Estimated by a model fitted to DFT

Formula & Space group & Case & Functional & Result \\
\hline
3C-SiC & - & chromium diffusing interstitially, q = +3 & estimated DFT-r2SCAN & migration barrier 3.17 eV \\
α-Al$_2$O$_3$ & No. 167 & Be$_\text{i}$-C$_\text{Al}$ pair & ML-predicted DFT-HSE06 & pairing energy ((C$_\text{Al}$-Be$_\text{i}$)$^{3+}$ formed from C$_\text{Al}^{+}$ + Be$_\text{i}^{2+}$, positive if bound) 0.74 eV \\
monoclinic HfO$_2$ & - & C$_\text{O}$-Be$_\text{Hf}$ pair & ML-predicted DFT-HSE06 & pairing energy ((Be$_\text{Hf}$-C$_\text{O}$)$^{0}$ formed from Be$_\text{Hf}^{2-}$ + C$_\text{O}^{2+}$, positive if bound) 3.34 eV \\
low quartz (SiO$_2$) & - & N$_\text{i}$-Cu$_\text{i}$ pair & ML-DFT-HSE06 & pairing energy ((Cu$_\text{i}$-N$_\text{i}$)$^{0}$ formed from Cu$_\text{i}^{+}$ + N$_\text{i}^{-}$, positive if bound) 2.11 eV \\